Surrogate-model predictions

P-3m1 NiTe2(0001) on Pm-3m TmAu(111); surrogate r2SCAN+rVV10; ideal work of separation (W$_{sep}$) 1.96 J/m^2
P63/mmc AgCoO2(0001) on Cmcm CsCuO(110); surrogate r2SCAN+rVV10; ideal work of separation (W$_{sep}$) 1.11 J/m^2
Pb(001) on YVO4(110) (zircon structure); surrogate r2SCAN+rVV10 (remark: this method failed a lab check: a work of adhesion's change between two substrates); separation work 0.4 J/m^2
film of Ag(100) on trigonal GeO$_{2}$(01$\bar{1}$1); surrogate r2SCAN+rVV10 (remark: this method failed a lab check: work of separation); ideal work of separation (W$_{sep}$) 1.76 J/m^2
film of Pd(111) on VB$_{2}$(10$\bar{1}$1); surrogate r2SCAN+rVV10; ideal work of separation (W$_{sep}$) 3.81 J/m^2
film of RbTmS$_{2}$(10$\bar{1}$4) on SnNb$_{2}$O$_{6}$(100); surrogate r2SCAN+rVV10; ideal work of separation (W$_{sep}$) 0.42 J/m^2
I4/mcm Ir3Si(110) on C2/m As2Te3(100); surrogate r2SCAN+rVV10 (remark: this method failed a lab check: work of separation); ideal work of separation (W$_{sep}$) 2.86 J/m^2
film of Ag(100) on NaErS$_{2}$(0001); surrogate r2SCAN+rVV10 (remark: this method failed a lab check: work of separation); ideal work of separation (W$_{sep}$) 0.36 J/m^2
film of CoSn$_{2}$(100) on Hf$_{2}$Ge(112); surrogate r2SCAN+rVV10; ideal work of separation (W$_{sep}$) 2.94 J/m^2
film of PdSi(011) on W$_{2}$B(101); surrogate r2SCAN+rVV10; ideal work of separation (W$_{sep}$) 4.31 J/m^2
film of TmMg(100) on Gd$_{2}$Ti$_{2}$O$_{7}$(100); surrogate r2SCAN+rVV10 (remark: this method failed a lab check: work of separation); ideal work of separation (W$_{sep}$) 2.53 J/m^2
film of V$_{6}$C$_{5}$(0001) on MgCu$_{2}$(111); surrogate r2SCAN+rVV10; ideal work of separation (W$_{sep}$) 4.08 J/m^2
film of Nb$_{2}$AlC(0001) on CoSn$_{2}$(100); surrogate r2SCAN+rVV10; ideal work of separation (W$_{sep}$) 3.03 J/m^2
film of Pd$_{20}$Te$_{7}$(01$\bar{1}$2) on InGaP$_{2}$(100) [zincblende (110)]; surrogate r2SCAN+rVV10 (remark: this method failed a lab check: work of separation); ideal work of separation (W$_{sep}$) 1.77 J/m^2
film of TiTe$_{2}$(0001) on V$_{3}$B$_{2}$(201); surrogate r2SCAN+rVV10; ideal work of separation (W$_{sep}$) 1.51 J/m^2
P-6m2 WN(0001) on Pm-3m FeCo(110); surrogate r2SCAN+rVV10; ideal work of separation (W$_{sep}$) 5.86 J/m^2
film of tetragonal YSi$_{2}$(001) on Sb$_{2}$AsS$_{2}$(20$\bar{1}$); surrogate r2SCAN+rVV10 (remark: this method failed a lab check: work of separation); ideal work of separation (W$_{sep}$) 0.59 J/m^2
film of Hf$_{5}$Al$_{3}$N(0001) on Ta(100); surrogate r2SCAN+rVV10; ideal work of separation (W$_{sep}$) 4.22 J/m^2
film of PdCoO$_{2}$(0001) on La$_{2}$O$_{2}$S(01$\bar{1}$1); surrogate r2SCAN+rVV10 (remark: this method failed a lab check: work of separation); ideal work of separation (W$_{sep}$) 2.05 J/m^2
anatase-structured TiO$_{2}$(001) with an Au(001) overlayer; surrogate r2SCAN+rVV10 (remark: this method failed a lab check: a work of adhesion's change between two substrates); separation work 0.81 J/m^2
film of ZrGe$_{2}$(010) on Cu$_{2}$GeS$_{3}$(010); surrogate r2SCAN+rVV10 (remark: this method failed a lab check: work of separation); ideal work of separation (W$_{sep}$) 1.83 J/m^2
ZnO(11$\bar{2}$0) with a La(001) overlayer; surrogate r2SCAN+rVV10 (remark: this method failed a lab check: a work of adhesion's change between two substrates); separation work 2.29 J/m^2
Fm-3m Al(111) on P63/mmc K3Bi(10-10); surrogate r2SCAN+rVV10 (remark: this method failed a lab check: work of separation); ideal work of separation (W$_{sep}$) 0.53 J/m^2
film of TiRe(110) on CuSbS$_{2}$(001); surrogate r2SCAN+rVV10 (remark: this method failed a lab check: work of separation); ideal work of separation (W$_{sep}$) 3.1 J/m^2